Estimates for ideal, clean interfaces

1. Li(100) (Im-3m)/Ba4As2O(001) (I4/mmm): estimated r²SCAN+rVV10 (remark: this method failed a lab check: work of separation) work of interfacial separation 0.7 J/m²
2. Pm-3m TmAu(100) on P42/mnm IrO2(110): estimated r²SCAN+rVV10 work of interfacial separation 5.1 J/m²
3. FeAs2(001) (Pnnm)/ScNiSb(110) (F-43m): estimated r²SCAN+rVV10 work of interfacial separation 2.2 J/m²
4. TaMoN(001) (P4/nmm)/SrCuAs(0001) (P63/mmc): estimated r²SCAN+rVV10 (remark: this method failed a lab check: work of separation) work of interfacial separation 0.7 J/m²
5. SrMg(111) (Pm-3m)/4H SiC(0001)A: estimated r²SCAN+rVV10 (remark: this method failed a lab check: work of separation) work of interfacial separation 3.2 J/m²
6. F-43m ZrCoBi(110) on P63/mmc CuAlO2(10-10): estimated r²SCAN+rVV10 work of interfacial separation 0.9 J/m²
7. P4/nmm InBi(102) on Fm-3m Ni(100): estimated r²SCAN+rVV10 work of interfacial separation 2.3 J/m²
8. Nb(100) (Im-3m)/PrBr3(11-20) (P63/m): estimated r²SCAN+rVV10 (remark: this method failed a lab check: work of separation) work of interfacial separation 0.9 J/m²
9. SrNbO3(010) (Pnma)/Y3Ge5(001) (Fdd2): estimated r²SCAN+rVV10 work of interfacial separation 2.1 J/m²
10. Nb4O5(100) (P42/nmc)/Pd20Te7(01-12) (R-3): estimated r²SCAN+rVV10 work of interfacial separation 3 J/m²
11. LiPd(10-10) (P-6m2)/Ba2ZnAs2(010) (Ibam): estimated r²SCAN+rVV10 (remark: this method failed a lab check: work of separation) work of interfacial separation 1.5 J/m²
12. LiPb(11-20) (R-3m)/Pd(100) (Fm-3m): estimated r²SCAN+rVV10 work of interfacial separation 2.9 J/m²
13. Ti3AlC(100) (Pm-3m)/LaZn(110) (Pm-3m): estimated r²SCAN+rVV10 work of interfacial separation 2.6 J/m²
14. ZrNi3(10-10) (P63/mmc)/Ru(10-10) (P63/mmc): estimated r²SCAN+rVV10 work of interfacial separation 5.8 J/m²
15. Pm-3m SrTl(111) on Pm-3m ThRh3(100): estimated r²SCAN+rVV10 work of interfacial separation 3 J/m²
16. Cmcm ScGe2(021) on Pm-3m SrZrO3(110): estimated r²SCAN+rVV10 (remark: this method failed a lab check: work of separation) work of interfacial separation 1.4 J/m²
17. Ti6Ge5(110) (Ibam)/Be2C(111) (Fm-3m): estimated r²SCAN+rVV10 (remark: this method failed a lab check: work of separation) work of interfacial separation 1.4 J/m²
18. Mg(0001) bonded to graphite-type C(0001): estimated r²SCAN+rVV10 (remark: this method failed its lab check) work of separation (WoS) 0.3 J/m²
19. RbLaS2(10-14) (R-3m)/CaHI(001) (P4/nmm): estimated r²SCAN+rVV10 work of interfacial separation 0.3 J/m²
20. MoO2(010) (P21/c)/La(0001) (P63/mmc): estimated r²SCAN+rVV10 work of interfacial separation 2.9 J/m²
21. YbSi2(11-20) (P6/mmm)/FeNi3(110) (Pm-3m): estimated r²SCAN+rVV10 work of interfacial separation 4 J/m²
22. FeB(210) (Pnma)/Hf2S(0001) (P63/mmc): estimated r²SCAN+rVV10 work of interfacial separation 4.2 J/m²
23. P63/mmc BN(0001) on I-42d AgAlTe2(110): estimated r²SCAN+rVV10 work of interfacial separation 0.2 J/m²
24. Nb4N5(100) (I4/m)/CaZn2As2(0001) (P-3m1): estimated r²SCAN+rVV10 (remark: this method failed a lab check: work of separation) work of interfacial separation 1.5 J/m²